Compound & Symmetry & Functional & Long-wavelength birefringence \\
\hline
ordered CrSe2Br1.5Cl0.5N3 & P-1, #2 & ML-r2SCAN+rVV10 shifted to the HSE06 gap & 0.44 \\
C7H12K2O11S & P-1 & ML-r2SCAN+rVV10 shifted to the HSE06 gap & 0.215 \\